At the ML model of an optimally tuned hybrid with spin-orbit coupling level, Sc2TeSe4 [I4/m, #87] shows a predicted band gap of 1.57 eV.

At the ML-hybrid DFT (HSE06) level, Li2MgMoO4 [P2/m] shows a predicted band gap of 1.44 eV.

According to ML-QSGW, CsDyBeTe3 [P3121, #152] (remark: 4f levels left out) has a predicted band gap of 3.01 eV.

According to ML-hybrid DFT (HSE06), LaRh3CP [Cmcm] has a predicted band gap of 0.00 eV.

At the ML-hybrid DFT (HSE06) level, TlLa2NiO6 [P21/c, #14] shows a predicted band gap of 1.49 eV.

At the ML-hybrid DFT (HSE06) level, Mg3Ga4P6 [C222, #21] shows a predicted band gap of 2.05 eV.

According to ML-hybrid DFT (HSE06), Ag3MnF6 [P21/c, #14] has a predicted band gap of 2.62 eV.

At the ML-HSE06+D3 level, BeCN2 [P21/c, #14] shows a predicted band gap of 3.72 eV.

According to ML-hybrid DFT (HSE06), chromium(II) oxide [P63/mmc, #194] has a predicted band gap of 2.54 eV.

At the ML-GW (G₀W₀@HSE06) level, AgAcTeS [Pnma, #62] shows a predicted band gap of 2.21 eV.

According to ML-hybrid DFT (HSE06), Sc2TeS2 [C2/c, #15] has a predicted band gap of 1.60 eV.

According to ML-hybrid DFT (HSE06), Li6La3Y4AgSe14 [P1, #1] has a predicted band gap of 2.40 eV.

At the ML-G0W0 with spin-orbit coupling level, TlErF4 [P4/mmm, #123] (remark: 4f levels left out) shows a predicted band gap of 6.16 eV.

According to ML-GW (G₀W₀@HSE06), Mg7Si4SnAs9P [Cc, #9] has a predicted band gap of 1.94 eV.

According to ML-hybrid DFT (HSE06), BaZn2 [P6/mmm] has a predicted band gap of 0.00 eV.

At the ML-hybrid DFT (HSE06) level, Ba4P2Se [Fd-3m] shows a predicted band gap of 1.75 eV.

According to ML-hybrid DFT (HSE06), MgBiO2Br [P21/m, #11] has a predicted band gap of 4.32 eV.

At the ML-hybrid DFT (HSE06) level, AuGa7B24O48 [C2, #5] shows a predicted band gap of 2.59 eV.

At the ML-hybrid DFT (HSE06) level, BiP9 [P21/m] shows a predicted band gap of 1.31 eV.

At the ML-hybrid DFT (HSE06) level, K2AgSb [Cmcm, #63] shows a predicted band gap of 1.76 eV.

According to ML-HSE06+D3, GeGa2 [R-3, #148] has a predicted band gap of 0.00 eV.

At the ML-hybrid DFT (HSE06) level, HgU2I6 [P-31m, #162] shows a predicted band gap of 2.33 eV.

At the ML-G0W0 with spin-orbit coupling level, Zr4O4(OH)2Se [R-3m, #166] shows a predicted band gap of 2.66 eV.

According to ML-hybrid DFT (HSE06), Pr7BiNb8O32 [I222, #23] (remark: 4f levels left out) has a predicted band gap of 4.70 eV.

According to ML-DD-r2SCANH with spin-orbit coupling, Ba3SbN3 [P63/m] has a predicted band gap of 0.96 eV.

At the ML-HSEsol level, ordered Zn0.25Hg0.0625Cd0.6875Te [I-42m, #121] shows a predicted band gap of 1.48 eV.

At the ML-hybrid DFT (HSE06) level, Ta3Co3GaSiAs [C222, #21] shows a predicted band gap of 1.48 eV.

At the ML-hybrid DFT (HSE06) level, LuZnHfN3 [P63mc, #186] shows a predicted band gap of 2.41 eV.

According to ML-DD-r2SCANH with spin-orbit coupling, C4H5N3 [Cmc21, #36] has a predicted band gap of 7.05 eV.

At the ML-hybrid DFT (HSE06) level, Sr4BiGe2 [I-42d] shows a predicted band gap of 0.00 eV.

According to ML-hybrid DFT (HSE06), Ga14RhSiN16 [Cm, #8] has a predicted band gap of 1.73 eV.

According to ML-hybrid DFT (HSE06), In4AlSb5 [I-4m2] has a predicted band gap of 0.69 eV.